Estimates, from a fitted model

Columns: ML-estimated Debye temperature Θ_D [kelvins]; ML-estimated highest phonon frequency [wavenumbers]
ZrMnNi4: 390 310
GaBi2Pd: 150 170
TaPd2In: 200 170
MgFe2P2: 470 420
Tl12Sb4S13: 120 320
CoSb2Se4: 170 250
AgFSe2: 160 320
monoclinic C3Ta2Ti2 (C2/m): 530 720